Surrogate-model predictions

crystal	symmetry	case	theory	remark	result
zinc-blende GaAs	F-43m	interstitial Ni next to interstitial vanadium (V, which isn't a vacancy)	ML-estimated HSE06	shallow levels aren't counted	charge-state transition level (+2/+1) referenced to the VBM 0.33 eV
hexagonal La2O3	-	one Ni atom in place of a host La atom next to C occupying one La site	ML-estimated HSE06	-	binding energy with the Fermi level at the conduction band's bottom -0.56 eV
monoclinic HfO2	-	one La atom in place of a host Hf atom next to a single In atom replacing Hf	ML-HSE06	-	binding energy for all-neutral constituents 1.25 eV
wurtzite GaN	-	Zn_Ga substitutional defect adjacent to one Cr atom in an interstitial position	estimated HSE06	shallow levels aren't counted	ε(+2/+1) above the valence band maximum 1.16 eV
bixbyite In2O3	-	Cl in place of one O atom next to Si substituting for In	estimated HSE06	-	neutral complex dissociation energy -0.07 eV
zircon-type HfSiO4	-	In_Hf-Cu_i pair	ML-predicted HSE06	-	binding energy associated with In_Hf(-1) + Cu_i(+3) → In_Hf–Cu_i(+2) 1.67 eV
ceria (CeO2)	Fm-3m	Fe atom occupying a Ce site beside Ca at a Ce site	ML-predicted HSE06	shallow levels aren't counted	transition level above valence band (-1/-2) 1.3 eV
monoclinic ZrO2	P21/c	La on Zr's site next to a vacancy of Zr	ML-HSE06	-	association energy for La_Zr(-1) + v_Zr(-4) → La_Zr–v_Zr(-5) -0.16 eV
rutile GeO2	-	Zr at a Ge site beside a C_O substitution	estimated HSE06	shallow levels aren't counted	+6/+4 ionization level above the VBM 0.79 eV
2H-WS2	-	chlorine on the sulfur site next to an Y_W substitution	ML-predicted HSE06	shallow levels aren't counted	ε(0/-1) measured down from the conduction band edge 1.23 eV
α-quartz SiO2	-	nearest-neighbour configuration of one Cu atom in an interstitial position and the As-on-Si substitution	ML-predicted HSE06	shallow levels aren't counted	ε(0/-2) − E_V 6.82 eV
β-Si3N4	P63/m	Be_i-H_i complex	surrogate HSE06	-	binding energy for all-neutral constituents 2.25 eV
4H-SiC	P63mc	first-neighbour pair formed by one Bi atom in place of a host Si atom and the C_Si substitutional defect	ML-predicted HSE06	-	binding energy (positive if they attract) (Bi_Si(-1) + C_Si(0) → Bi_Si–C_Si(-1)) 0.53 eV
β-Ga2O3	-	molybdenum replacing a gallium atom paired with a carbon interstitial	ML-predicted HSE06	-	binding energy evaluated at mid-gap -0.5 eV
diamond cubic Si	Fd-3m	first-neighbour pair formed by Pt substituting for Si and interstitial N	ML-HSE06	-	binding energy (positive if they attract) (Pt_Si(0) + N_i(0) → Pt_Si–N_i(0)) 1.47 eV
wurtzite AlN	-	Nb occupying one Al site directly beside the Si_Al substitutional defect	ML-predicted HSE06	shallow levels aren't counted	thermodynamic 0/-1 level above the valence band 4.97 eV
zinc-blende InP	F-43m	Ti in place of one In atom beside a P atom occupying an In site	ML-predicted HSE06	-	complex binding energy with E_F at the valence band's top -0.5 eV
diamond	-	N occupying one C site as a nearest neighbour of Cl on the C sublattice	ML-HSE06	shallow levels aren't counted	+2/+1 level, VBM-referenced 1.88 eV
α-Al2O3	-	W_Al-Be_i complex	ML-HSE06	-	reaction energy gain for W_Al(-1) + Be_i(0) → W_Al–Be_i(-1) 1.91 eV
alpha-SnO	-	yttrium atom occupying a tin site paired with a Co_i interstitial	ML-estimated HSE06	-	energy lowering upon pairing, Y_Sn(+1) + Co_i(+1) → Y_Sn–Co_i(+2) -0.15 eV
InGaZnO4	P2/m	As on Zn's site next to Y on In's site, an ordered alloy	ML-estimated HSE06	shallow levels aren't counted	ε(+3/+2) − E_V 1.69 eV
bulk hexagonal BN	-	extra, interstitial Cl atom next to a K interstitial	surrogate HSE06	-	binding energy associated with Cl_i(-1) + K_i(+1) → Cl_i–K_i(0) 1.94 eV
zinc-blende AlAs	F-43m	Lu_Al substitution next to N replacing an As atom	ML-predicted HSE06	-	binding energy (positive if they attract) (Lu_Al(0) + N_As(0) → Lu_Al–N_As(0)) 0.61 eV
ZnTe	-	substitutional O on the Te sublattice diffusing with a Te vacancy carrying total charge +2, zinc-blende	ML-estimated r2SCAN	-	activation energy for migration 1.51 eV